Estimated by a model fitted to DFT

Crystal; Case; Functional; Binding energy (positive if they attract) (between neutral defects) [eV]
m-ZrO2; Ti–As defect pair (Ti_Zr–As_O); surrogate DFT-HSE06; 0.75